Machine-learning estimates, not calculations

At the surrogate r2SCAN+rVV10 level, a RbLuSe2 (0001)/MgO2H2 (0001) stack shows a work of separation (WoS) of 0.2 J m⁻².
At the surrogate r2SCAN+rVV10 level, a ScAl3 (100)/ScS (100) stack shows a work of separation (WoS) of 1.2 J m⁻².
At the surrogate r2SCAN+rVV10 level, an YSb (100)/δ-NbN (100) stack shows a work of separation (WoS) of 1.2 J m⁻².
At the surrogate r2SCAN+rVV10 level, an YP (100)/LaCuOSe (101) stack (remark: this method failed a lab check: work of separation) shows a work of separation (WoS) of 1.2 J m⁻².
According to surrogate r2SCAN+rVV10, CuAu (101) on a W2B (101) substrate (remark: this method has passed no lab check, and failed one on pairs that react) has an interfacial cleavage energy of 3.5 J m⁻².
According to surrogate r2SCAN+rVV10, a Li (110)/SrBi2Ta2O9 (100) stack (remark: this method failed a lab check: work of separation) has a work of separation (WoS) of 2.5 J m⁻².
At the surrogate r2SCAN+rVV10 level, a Hf3Ge2 (110)/Pd (111) stack shows a work of separation (WoS) of 4.7 J m⁻².
At the surrogate r2SCAN+rVV10 level, a TaB (010)/MgSe2 (110) stack (remark: this method failed a lab check: work of separation) shows a work of separation (WoS) of 3.3 J m⁻².
At the surrogate r2SCAN+rVV10 level, a PtSi (101)/PrPt2 (110) stack shows a work of separation (WoS) of 3.1 J m⁻².
According to surrogate r2SCAN+rVV10, a Mo3B2 (100)/RbF (100) stack (remark: this method failed a lab check: work of separation) has a work of separation (WoS) of 1 J m⁻².
At the surrogate r2SCAN+rVV10 level, an Ir (100)/MgB9N (01-15) stack (remark: this method failed a lab check: work of separation) shows a work of separation (WoS) of 4.4 J m⁻².
At the surrogate r2SCAN+rVV10 level, a Ga (111)/Ti2N (210) stack shows a work of separation (WoS) of 3 J m⁻².
At the surrogate r2SCAN+rVV10 level, a Nb2GaC (0001)/Si (100) stack (remark: this method failed a lab check: work of separation) shows a work of separation (WoS) of 3.9 J m⁻².
At the surrogate r2SCAN+rVV10 level, a HfSiO4 (110)/ScPO4 (110) stack shows a work of separation (WoS) of 1.3 J m⁻².
At the surrogate r2SCAN+rVV10 level, Pm-3m TbZn(110) on P2/c InTaO4(010) (remark: this method failed a lab check: work of separation) shows a work of separation (WoS) of 2.3 J m⁻².
At the surrogate r2SCAN+rVV10 level, a Ra (110)/CoSb3 (110) stack (remark: this method failed a lab check: work of separation) shows a work of separation (WoS) of 1.5 J m⁻².
According to surrogate r2SCAN+rVV10, a W5Si3 (101)/RhF3 (01-12) stack (remark: this method failed a lab check: work of separation) has a work of separation (WoS) of 3 J m⁻².
At the surrogate r2SCAN+rVV10 level, Fm-3m Cs2TeBr6(100) on Pnma CaTiO3(010) shows a work of separation (WoS) of 0.2 J m⁻².
At the surrogate r2SCAN+rVV10 level, a LiTl (110)/Rh2P (111) stack shows a work of separation (WoS) of 2.1 J m⁻².
According to surrogate r2SCAN+rVV10, a CaSnF6 (01-12)/MgMoN2 (10-10) stack has a work of separation (WoS) of 1.4 J m⁻².
At the surrogate r2SCAN+rVV10 level, P21/c Bi2O3(010) on Fdd2 PdF4(100) shows a work of separation (WoS) of 1.5 J m⁻².
According to surrogate r2SCAN+rVV10, a TaN (11-20) (P-62m)/Mo (110) stack has a work of separation (WoS) of 3.9 J m⁻².
According to surrogate r2SCAN+rVV10, P-6m2 ZrTe(10-10) on Pnma MoO3(100) (remark: this method failed a lab check: work of separation) has a work of separation (WoS) of 0.8 J m⁻².
According to surrogate r2SCAN+rVV10, a CuAl (11-2)/InGaSb2 (112) [zincblende (110)] stack (remark: this method failed a lab check: work of separation) has a work of separation (WoS) of 1.3 J m⁻².